Output of a DFT surrogate for known or invented materials (not calculations)

Calculations on monoclinic ZrK2TeSeS in No. 12 with ML-DFT (r2SCAN) yield an average electron effective mass of 1.07 m0. Calculations on the In0.1875Al0.1875Ga0.625N/In0.375Al0.1875Ga0.4375N heterojunction, pseudomorphic on AlN(0001) with ML-HSE06 + SOC (remark: this method failed a lab check) yield a conduction band lineup (second layer measured from the first layer) of -0.44 eV.